Within ML-r2SCAN+rVV10 with HSE06 band edges, Amm2 BaTiO3(100) on C2/c BiTaO4(11-1), fit 2 is found to have a valence offset (film less substrate) of -0.48 eV. P63mc CdSe(10-10) on I-42m Cu2CdSnS4(001) was studied in ML-r2SCAN+rVV10 with HSE06 band edges, where its valence offset (film less substrate) equals -0.33 eV. R-3m Sb2Te2Se(0001) on Immm Rb2PtS2(011) was studied in ML-r2SCAN+rVV10 with HSE06 band edges, where its valence offset (film less substrate) equals -0.01 eV. Fm-3m KBr(100) on P63/mmc MoS2(0001) was studied in ML-r2SCAN+rVV10 with HSE06 band edges, where its valence offset (film less substrate) equals -1.00 eV.